Machine-learning estimates, not calculations

We ran ML-r²SCAN+rVV10 on LaYO3(001) [Pnma] with a ZnSe2(110) [Pa-3] overlayer and found that its interface separation energy is 1.29 J/m².
We ran ML-r²SCAN+rVV10 on ScAlN2(110) [Pmc21] [wurtzite (10-10)] with a NiSi2(111) [Fm-3m] overlayer (remark: this method failed a lab check: work of separation) and found that its interface separation energy is 1.84 J/m².
When Tc(10-11) [P63/mmc] with a Ta3B2(100) [P4/mbm] overlayer is calculated with ML-r²SCAN+rVV10, the interface separation energy is 5.83 J/m².
We ran ML-r²SCAN+rVV10 on Si3N4(10-10) [P63/m] with a PrBr3(10-10) [P63/m] overlayer and found that its interface separation energy is 0.51 J/m².
When Sr2Si(010) [Pnma] with a CaCd2Sb2(0001) [P-3m1] overlayer is calculated with ML-r²SCAN+rVV10, the interface separation energy is 1.32 J/m².
When SiC2N4(110) [Pn-3m] with an AlF3(10-14) [R-3c] overlayer is calculated with ML-r²SCAN+rVV10, the interface separation energy is 0.82 J/m².
When BaO(100) [Fm-3m] with a GeSe(001) [Pnma] overlayer is calculated with ML-r²SCAN+rVV10, the interface separation energy is 0.38 J/m².
We ran ML-r²SCAN+rVV10 on InTe(111) [Fm-3m] with an YGe3(021) [Cmcm] overlayer and found that its interface separation energy is 0.98 J/m².
When Ag(100) [Fm-3m] with a ZrIr3(111) [Pm-3m] overlayer is calculated with ML-r²SCAN+rVV10, the interface separation energy is 2.93 J/m².
When Hf2Te(100) [C2/m] with a V6Si5(010) [Ibam] overlayer is calculated with ML-r²SCAN+rVV10, the interface separation energy is 2.44 J/m².
When R-3m Bi(01-12) on C2/c Pd5B2(201) is calculated with ML-r²SCAN+rVV10, the interface separation energy is 1.93 J/m².
When lithium niobate-structured LiTaO3(10−10) covered by Na(110) is calculated with ML-r²SCAN+rVV10 (remark: this method failed a lab check: a work of adhesion's change between two substrates), the work of interfacial separation per unit area is 0.77 J/m².
When Pnma Cr3C2(001) on P6/mmm MgB2(10-11) is calculated with ML-r²SCAN+rVV10, the interface separation energy is 3.77 J/m².
When P41212 Ti5Si4(100) on Cmcm CaSO4(001) is calculated with ML-r²SCAN+rVV10 (remark: this method failed a lab check: work of separation), the interface separation energy is 0.84 J/m².
We ran ML-r²SCAN+rVV10 on GaO2H(100) [Pnma] with a MgTe(10-10) [P63mc] overlayer and found that its interface separation energy is 0.42 J/m².
When ζ-Fe2N-structured Mo2C(101) covered by Ba(110) is calculated with ML-r²SCAN+rVV10 (remark: this method has passed no lab check, and failed one on pairs that react), the work of interfacial separation per unit area is 2.14 J/m².